# Learned estimates of DFT results for materials that may not exist (not simulated directly)

Formula; Symmetry; Theory; Estimated energy band gap [eV]
Al2 Co1 Ru3; P4/mmm; ML-DFT-r2SCAN; 0.0